Machine-learning estimates, not calculations

Zr₅Ge₃(0001) (P6₃/mcm)/Ni₃Sn₄(201̄) (C2/m) by ML-estimated r²SCAN+rVV10 → work of separation W_sep 2.9 J/m2
Ag₂F(101̄0) (P3̄m1)/HfGe₂(010) (Cmcm) by ML-estimated r²SCAN+rVV10 → work of separation W_sep 2.4 J/m2
Pm-3m PdCu3(110) on R-3m CdCl2(0001) by ML-estimated r²SCAN+rVV10 (remark: this method failed a lab check: work of separation) → work of separation W_sep 0.5 J/m2
AgInO₂(011̄2) (R3̄m)/Bi₂O₂Se(112) (I4/mmm) by ML-estimated r²SCAN+rVV10 → work of separation W_sep 0.9 J/m2
P-3m1 MgI2(0001) on I4/mmm Sr4P2O(101) by ML-estimated r²SCAN+rVV10 → work of separation W_sep 0.3 J/m2
HfRu(110) (Pm3̄m)/TaSi₂(101̄1) (P6₄22) by ML-estimated r²SCAN+rVV10 → work of separation W_sep 4.2 J/m2
TiSb₂(101) (I4/mcm)/CaTe(100) (Fm3̄m) by ML-estimated r²SCAN+rVV10 (remark: this method failed a lab check: work of separation) → work of separation W_sep 0.7 J/m2
YbPd(111) (Pm3̄m)/SnO₂(101) (P4₂/mnm) by ML-estimated r²SCAN+rVV10 (remark: this method failed a lab check: work of separation) → work of separation W_sep 2.3 J/m2
TiTc(110) (Pm3̄m)/Ta₅Si₃(110) (I4/mcm) by ML-estimated r²SCAN+rVV10 → work of separation W_sep 5 J/m2
I4/mmm La2BiO2(101) on P-62m TaN(10-10) by ML-estimated r²SCAN+rVV10 → work of separation W_sep 2.2 J/m2
As₂Te₃(001) (C2/m)/BaO(100) (Fm3̄m) by ML-estimated r²SCAN+rVV10 → work of separation W_sep 0.6 J/m2
K(110) on HfO2(001) (baddeleyite structure) by ML-estimated r²SCAN+rVV10 (remark: this method failed a lab check: a work of adhesion's change between two substrates) → work of separation W_sep 0.8 J/m2